Properties predicted by machine learning for real and hypothetical materials (not calculations):

Calculations on monolayer WS2 on TaC(100) with ML-r2SCAN+rVV10 yield a W<sub>ad</sub> (unrelaxed) of 0.65 J m⁻².
With ML-r²SCAN, we obtain for tetragonal Ru<sub>2</sub>Sb<sub>2</sub>SrTi (space group No. 122) (temperature: 300) an average LTC at 300 K excluding isotope scattering, from r2SCAN Boltzmann transport calculations of 2.87 W m⁻¹ K⁻¹.
Calculations on the a-Ca<sub>0.5</sub>As<sub>0.5</sub>O<sub>1.5</sub>P<sub>0.17</sub>/SiGe interface with ML-r2SCAN with hybrid band edges (remark: a learned potential made the glass; this method failed a lab check) yield a CBO (Ca<sub>0.5</sub>As<sub>0.5</sub>O<sub>1.5</sub>P<sub>0.17</sub> relative to SiGe) of 2.11 eV.
Calculations on orthorhombic BeSiN<sub>2</sub>(010) on a rhombohedral Ba<sub>2</sub>NF(10-14) substrate with ML-r2SCAN+rVV10 (remark: this method failed a lab check) yield an interfacial work of separation of 1.83 J m⁻².
With ML-r2SCAN with HSE06 band edges, we obtain for F on O's site in MgGa2O4 (space group P4122) (in the growth that favours it most) (remark: further charges may be stable) a defect formation energy at mid-gap of -0.45 eV.
Calculations on O migration by the vacancy mechanism in Ba4Sr4Zr8TeO23 (space group P-1) (charge: -2, path: the easiest) with ML-HSE06 on a learned potential's paths yield a migration energy barrier of 0.99 eV.
Calculations on a-Si<sub>32.9</sub>B<sub>2.1</sub>O<sub>57.2</sub>N<sub>7.8</sub> with ML-r2SCAN with HSE06's shift (remark: a learned potential made the glass; this method failed a lab check) yield an estimated optical band gap (Tauc) of 6.35 eV.
Calculations on Nb12Mo5Os3Ru6 (space group P-4m2) with ML-r²SCAN yield a bulk modulus B of 256 GPa.
With ML-GW (G0W0 from r2SCAN), we obtain for monoclinic BeS<sub>2</sub>Zn (space group No. 8) an estimated electronic band gap of 4.81 eV.
With ML-r2SCAN+rVV10, we obtain for a-P-Ba-O (cation ratio P:Ba = 64:36) (remark: a learned potential made the glass) a dens. of 3.84 g/cm³.
With ML-r2SCAN+rVV10 with HSE06 band edges, we obtain for the hexagonal Nb<sub>2</sub>AlC(0001)/cubic ZnGa<sub>2</sub>O<sub>4</sub>(110) interface (remark: this method failed a lab check) an E<sub>c</sub> − E<sub>F</sub> at the interface of 0.62 eV.
With ML-r²SCAN, we obtain for monoclinic Ba<sub>4</sub>Na<sub>2</sub>O<sub>10</sub> (space group No. 12) a shear modulus μ of 30.6 GPa.
With ML-HSE, we obtain for a Cl atom occupying a S lattice site (Cl<sub>S</sub>) in cubic Ag<sub>3</sub>S<sub>4</sub>Ta (space group No. 215) (remark: further charges may be stable) a (+1/0) defect level above the top of the valence band of 1.63 eV.
With ML-HSE, we obtain for the (100) surface of orthorhombic LiYF<sub>4</sub> (lithium yttrium tetrafluoride) (space group No. 63) (from the bulk band edges) an ionization energy of 10.20 eV.
With ML-r²SCAN, we obtain for PtSn on Ge(001) an interface energy of 0.69 J m⁻².
With ML-r²SCAN, we obtain for the a-SiO<sub>2</sub>/a-HfO<sub>2</sub> interface with La–Ba oxide interlayer (cation ratio 75:25) (remark: a learned potential made the glass; this method failed a lab check; the HfO2 is largely crystalline) a shift in threshold voltage of -0.889 V.
With ML-r2SCAN on a learned potential's paths, we obtain for Cr vacancy hopping in trigonal Cr<sub>2</sub>C (dichromium carbide) (space group No. 162) (path: the easiest) a migration energy barrier of 2.02 eV.
With ML-r²SCAN, we obtain for lanthanum-niobium-aluminum metallic glass (60 at.% La, 27 at.% Nb and 13 at.% Al) (remark: a learned potential made the glass; the modulus is about 15% above a fully relaxed glass's) a Young's modulus of 36.3 GPa.
With ML-r²SCAN, we obtain for the Cu_Ge + Ge_Cu antisite pair in monoclinic Cu<sub>5</sub>Ge<sub>2</sub>O<sub>7</sub> (space group No. 5) (charge: 0) a formation energy of a close antisite pair of 1.82 eV.
Calculations on monoclinic ordered Hf<sub>0.75</sub>Ti<sub>0.25</sub>O<sub>2</sub> (space group No. 3) with ML-HSE (remark: without LO-TO splitting) yield a highest-frequency Γ mode without LO–TO splitting of 801 cm-1.
Calculations on cubic ScS(100) on an orthorhombic Ca<sub>2</sub>Si(001) substrate with ML-r2SCAN+rVV10 (remark: this method failed a lab check) yield an interfacial work of separation of 0.81 J m⁻².
Calculations on the (100) surface of CdNiO2 (space group C2/m) (from the bulk band edges) with ML-r2SCAN+U yield an ionization energy of 5.11 eV.
Calculations on the In<sub>0.125</sub>Ga<sub>0.875</sub>As<sub>0.1875</sub>Sb<sub>0.8125</sub>/In<sub>0.8125</sub>Al<sub>0.1875</sub>As<sub>0.6875</sub>Sb<sub>0.3125</sub> heterojunction (substrate: GaAs<sub>0.0625</sub>Sb<sub>0.9375</sub>(001)) with ML-HSE06 with spin–orbit coupling (remark: this method failed a lab check) yield a band offset VBM(In<sub>0.125</sub>Ga<sub>0.875</sub>As<sub>0.1875</sub>Sb<sub>0.8125</sub>) − VBM(In<sub>0.8125</sub>Al<sub>0.1875</sub>As<sub>0.6875</sub>Sb<sub>0.3125</sub>) of 0.30 eV.
Calculations on the cubic Li<sub>2</sub>S(111)/rhombohedral BaGeF<sub>6</sub>(11-20) heterojunction with ML-r2SCAN+rVV10 with HSE06 band edges yield a band offset VBM(Li<sub>2</sub>S) − VBM(BaGeF<sub>6</sub>) of 5.36 eV.
Calculations on monolayer PdS2 on Ga(010) with ML-r2SCAN+rVV10 yield a W<sub>ad</sub> (unrelaxed) of 1.29 J m⁻².
Calculations on a Pt atom occupying an Y lattice site (Pt<sub>Y</sub>) in monoclinic Y<sub>4</sub>Al<sub>2</sub>O<sub>9</sub> (space group No. 14) with ML-r2SCAN with HSE06 band edges (remark: further charges may be stable) yield a (0/-1) defect level above the top of the valence band of 2.66 eV.
Calculations on Mg30NbVO32 (space group P4/mmm) with ML-r2SCAN+U yield a bulk modulus B of 168 GPa.
Calculations on the a-SiO<sub>2</sub>/a-HfO<sub>2</sub> interface with Ga–Y oxide interlayer (cation ratio 75:25) with ML-r²SCAN (remark: a learned potential made the glass; this method failed a lab check; the HfO2 is largely crystalline) yield a shift in threshold voltage of -0.034 V.
With ML-r2SCAN+D3, we obtain for amorphous germanium-silicon-tellurium-selenium (24 at.% Ge, 11 at.% Si, 20 at.% Te and 45 at.% Se) (remark: a learned potential made the glass) a ΔE<sub>f</sub> of -0.17 eV atom⁻¹.
With ML-r2SCAN+rVV10, we obtain for amorphous indium-zirconium-tellurium (51 at.% In, 25 at.% Zr and 24 at.% Te) (remark: a learned potential made the glass) an energy of formation of -0.27 eV atom⁻¹.
Calculations on monoclinic HgPr<sub>2</sub>S<sub>4</sub> (space group No. 14) with ML-HSE (remark: 4f levels left out) yield an estimated electronic band gap of 2.63 eV.
With ML-r2SCAN on a learned potential's paths, we obtain for Ca vacancy hopping in cubic CaO (burnt lime) (space group No. 225) (ion charge: 2, path: the easiest) a migration energy barrier of 2.05 eV.